Surrogate-model predictions

| Compound | Theory | Ideal work of separation (W_sep) [J/m²] |
|---|---|---|
| ZrB₂(101̄1) [P6/mmm] covered by TaB(001) [Cmcm] | ML-estimated r2SCAN+rVV10 | 7.14 |